Estimates, from a fitted model

Columns: ML-estimated bandgap [electron volts]; ML-estimated heat of formation [eV per atom]; ML-estimated room-temperature thermal conductivity [W m⁻¹ K⁻¹]
Rb2VAgO4: 2.9 -1.94 0.8
Cd3As0.7P1.3 (P42/nmc, no. 137): 0.33 -0.21 2.0
EuAl2As2: 0.76 -0.90 6.0
Ba2NaCu3Se5: 0.42 -1.12 0.63
Ge0.1Te0.2Pb0.8Se0.9: 0.46 -0.42 0.45
Br6Zn4Se: 3.9 -1.09 1.1
Ga1.36Sb0.64Te0.06: 0.64 -0.13 14
Na0.04Ge0.96S (Pnma, no. 62): 1.7 -0.37 1.7
Mn0.9Cd0.1Br2: 4.6 -1.21 1.5
NClO: 3.5 0.01 2.2
K2SnSeO6: 3.5 -1.63 3.7
PbSe0.8S0.2: 0.24 -0.49 1.4
GdSbO4: 4.3 -2.66 5.7
Rb2BaNb2S11: 2.1 -1.12 0.8
SrC2F2O2 (R3c): 4.6 -2.22 1.8
Al0.001OPb0.999: 2.2 -1.14 3.3
LiLaSeTe: 2.1 -1.76 1.6
La6InBr10: 0.9 -1.95 0.69
Cu3Bi3P2S10: 1.4 -0.37 0.70
ScAs2NO5: 4.1 -1.83 3.1
YbSBr: 2.7 -2.17 2.1
Ca0.85Sr0.15O: 6.4 -3.26 8
AlV4Se8 (F-43m, no. 216): 0.19 -0.92 2.0
Ni3V1.88As0.12O8: 2.3 -1.88 5.2
Pm2O2.92B0.08: 5.0 -3.75 2.5
BiCuOS0.8Se0.2: 1.0 -0.76 0.78
Zn3P2S7.91Se0.09: 3.0 -0.65 1.9
Cd0.9Al0.1O (Fm-3m): 2.8 -1.54 4.0
Li2ZnGeTe4: 1.0 -0.59 2.3
Mg2GaAgGeS5: 2.9 -0.98 1.0
Mg0.85Mn0.15Ta2O6: 3.8 -3.09 4.6
La2Mo4O11: 0.9 -2.60 4.1